| Crystal | Space group | System | Method | Remark | Result |
|---|---|---|---|---|---|
| MgNb2Rh3Bi3 | P-4m2 | - | ML-DFT-r2SCAN | - | ΔEf -0.38 eV atom⁻¹ |
| Re₃HTe₄ | P1̄, #2 | - | ML-DFT-r2SCAN | - | electronic contribution to the dielectric constant from r2SCAN 12.3 |
| P-4m2 InGaP2(100) [zincblende (110)] on Fm-3m TbN(100) | - | - | ML-r²SCAN+rVV10 with HSE06 band edges | 4f levels left out | band offset VBM(film) − VBM(substrate) 0.14 eV |
| Ba₂AgBi | P1, #1 | temperature: 300 | ML-DFT-r2SCAN | - | isotopically pure average lattice thermal conductivity at 300 K (r2SCAN, BTE) 0.58 W m-1 K-1 |
| amorphous S-Ga-Ge (19 at.% Ga and 17 at.% Ge, balance S) | - | - | ML-DFT-r2SCAN | a learned potential made the glass | static relative permittivity εr 8.3 |
| In₂GeSe | I4̄2d, #122 | Mg-on-In substitution | ML-r²SCAN+rVV10 with HSE06 band edges | further charges may be stable | (0/1-) charge transition level above the VBM 0.14 eV |
| YScInRhO₆ | I4/mmm, #139 | at 300 K | ML-DFT-r2SCAN | - | isotopically pure lattice thermal conductivity 5.1 W m-1 K-1 |
| silver bichromate | Imma, #74 | - | ML-HSE06 + SOC | - | electron band mass 3.0 m_e |
| Rb₂Ni₂TeO₆ | C2/m, #12 | - | ML-DFT-r2SCAN | - | electron band mass 0.50 m_e |
| Ca2Ni3F10 | C2/m | - | ML-DFT-HSE06 | - | optical permittivity ε_opt 2.20 |
| Rh2GaBi | P4/nmm | - | ML-DFT-r2SCAN | - | predicted bandgap energy 0.00 eV |
| film of a-Ta₀.₉Er₀.₁O₂.₄ on Ga₂AsP | - | - | ML-r²SCAN with hybrid band edges | a learned potential made the glass; this method failed a lab check; 4f levels left out | conduction band offset (barrier for electrons) 0.82 eV |
| Nb | Im-3m | dilute La solute | ML-DFT-r2SCAN | - | solution energy E_sol (elemental solute reference) 2.02 eV |
| PtAl₇F₂₄ | C2/m, #12 | - | ML-PBEsol+U | - | static dielectric constant ε0 5.50 |
| largely disordered AlPd on an a-Al₂O₃ substrate, with 2 O/nm² at the interface | - | - | ML-DFT-r2SCAN | a learned potential made the glass; this method failed a lab check | effective gate work function φm,eff 4.25 eV |
| (010) TaBrO₅ surface | Cc, #9 | - | ML-DFT-r2SCAN | - | specific surface energy 0.62 J m-2 |